{"formula": "InAsP (P fraction 0.25)/InAlP (In fraction 0.375) interface, pseudomorphic on InAs(001)", "xc": "ML-HSE06 + SOC", "remark": "this method failed a lab check", "electron barrier from the first layer into the second layer [eV]": 0.61}
{"formula": "monolayer gallium telluride/indium(001)", "xc": "ML-r2SCAN+rVV10 with HSE06 band edges", "remark": "this method failed a lab check", "barrier height ΦBn [eV]": 0.51}
{"formula": "cubic Fe3Sb2Te5", "sg": "I-43m", "case": "vacancy on the tellurium sublattice", "xc": "ML-HSE06", "remark": "further charges may be stable", "ε(+/0) − Ev [eV]": 0.51}
{"formula": "amorphous SiO2–HfO2 dielectric stack incorporating a layer of Gd–Ti–O with cation fractions of 75% Gd and 25% Ti", "xc": "ML-r²SCAN", "remark": "a learned potential made the glass; this method failed a lab check; the HfO2 is largely crystalline", "Vt shift [V]": -0.322}
{"formula": "amorphous Si49Al31Ta20 oxynitride with 40% N", "xc": "ML-HSE06", "remark": "a learned potential made the glass", "estimated bandgap with tail states [eV]": 3.55}
{"formula": "HgCdTe (Hg fraction 0.625)/zinc selenide interface, pseudomorphic on CdTe(001)", "xc": "ML-HSE06 + SOC", "remark": "this method failed a lab check", "hole barrier from the first layer into the second layer [eV]": 0.44}
{"formula": "orthorhombic C5H9N2O8Sm", "sg": "C2221", "case": "(011) face", "xc": "an ML model of the study of adsorption in HSE06 (starting from r2SCAN's structures)", "DFT-HSE06 adsorption energy of atomic fluorine [eV]": 1.35}
{"formula": "bilayer CaPS3", "xc": "ML-r2SCAN+rVV10", "remark": "this method failed a lab check", "work of adhesion (Wad) [J/m2]": 0.203}
{"formula": "titanium carbide (100)/iron distannide (101) interface", "xc": "ML-r2SCAN+rVV10", "remark": "this method failed a lab check", "ideal work of separation (W_sep) [J/m2]": 1.59}
{"formula": "rhombohedral RuSrO5", "sg": "R-3c", "xc": "ML-r²SCAN", "remark": "without LO-TO splitting", "top zone-centre optical mode [cm^-1]": 882}
{"formula": "a-ZrO2/SrCa interface", "xc": "ML-r²SCAN", "remark": "a learned potential made the glass", "W_sep (unrelaxed) [J/m2]": 3.18}
{"formula": "a-Te-Al-Ga (39 at.% Al and 7 at.% Ga, balance Te)", "xc": "ML-r2SCAN+D3", "remark": "a learned potential made the glass", "formation energy [eV atom⁻¹]": -0.42}